Estimates, from a fitted model

ML-estimated energy gap [eV]:
Zn0.85Mn0.15Te: 2.28
GeO0.1Se0.9: 1.24
CsSb0.97In0.03Se2: 1.60
Sr0.95Ca0.05Si6N8: 3.68
AgCd2BSe4: 1.75
CdS0.56Te0.44: 1.63
NaB3P1.95Ba0.05S10: 3.46
N2RbSb: 2.50
CdS0.52Te0.48 (F-43m): 1.65
Ba2Cu2HfSe5: 1.29
Ta2ZnTe6: 0.24
Ag2H12C3Se3Br2N6: 3.38
Ge2Sb2Cu2Se3: 0.86
Cu2GeSe1.13S1.87: 1.40
In8S1.21Se13.79: 1.57
CsFe3O7Ti: 2.03
Ge0.02Se0.98Pb0.99S0.01: 0.24
La0.75C0.25N0.94: 2.44
BaCaOS (P63mc, No. 186): 3.88
Mg3FeTa2O9: 2.60
La0.5Sc0.5H3: 2.09
AuNaS3Sn: 2.23
Cu2RbS6Te: 1.81
HgN2Nb: 1.29
Ba2Gd3Nb3O14: 4.01
AgKS3Sn: 2.21
N0.3O0.7H1.88: 6.64
Lu0.6Pr0.4VO4: 3.45
RbNd2CuTe0.32S3.68: 1.77
AlCdGa2SiAs5: 1.69
AgTlCdGeS4: 2.17
F2TeY2: 0.83